Estimates, from a fitted model

Columns: ML-estimated energy gap [eV]; ML-estimated enthalpy of formation [eV/atom]; ML-estimated bulk modulus [gigapascals]; ML-estimated indentation hardness [GPa]; ML-estimated Young's modulus [GPa]
ScInTe₃ 0.72, -0.88, 27, 1.7, 37.6
Tl₃Sb₂Br₉ 2.43, -0.77, 17, 0.43, 19.5
Cu₁.₈₆Co₀.₁₄O 2.36, -0.63, 120, 2.6, 35.4
K0.94Cs0.06ErTe2 2.37, -1.55, 30, 1.3, 45.8
Cs₂CdS₂ 3.54, -1.20, 21, 0.9, 24.0
Li₀.₁Tl₀.₉InSe₂ 1.49, -0.60, 26, 1.2, 36.6
As0.4P0.6 [Cmce] 0.20, -0.03, 30, 4.2, 52
CsSn₀.₁₃Ge₀.₈₇Br₃ 2.36, -1.29, 14, 0.75, 20.0